Compound  Symmetry  Case  Theory  Remark  Formation energy at the VBM for charge state 0 [eV]
CaMgGe2O6  C2/c  N on O's site, in the growth that favours it most  ML-r²SCAN with HSE06 band edges  further charges may be stable  2.8
TlMn$_2$CuS$_4$  I$\bar{4}$2m, no. 121  copper vacancy, in the growth regime where the defect forms most readily  ML-r²SCAN with HSE06 band edges  further charges may be stable  1.0
In$_7$TlS$_8$  R3m, no. 160  sulfur interstitial, in the growth regime where the defect forms most readily  ML-r²SCAN+rVV10 with HSE06 band edges  further charges may be stable  1.3
MnSrPoO$_6$  P312, no. 149  carbon substitutional on oxygen, in the growth regime where the defect forms most readily  ML-r²SCAN with HSE06 band edges  further charges may be stable  6.8
Sm(NO$_3$)$_3$·6H$_2$O  P$\bar{1}$, no. 2  zirconium substitutional on samarium, in the growth regime where the defect forms most readily  ML-r²SCAN+rVV10 with HSE06 band edges  further charges may be stable  2.6
Al$_2$CuLaTe$_4$  I$\bar{4}$, no. 82  copper vacancy, in the growth regime where the defect forms most readily  ML-r²SCAN+rVV10 with HSE06 band edges  further charges may be stable  0.5
ScWN3  C2/c  O on N's site, in the growth that favours it most  ML-r²SCAN with HSE06 band edges  further charges may be stable  1.3
Y$_2$O$_2$(SO$_4$) (yttrium oxysulfate)  C2/c, no. 15  fluorine substitutional on oxygen, in the growth regime where the defect forms most readily  ML-r²SCAN with HSE06 band edges  further charges may be stable  3.0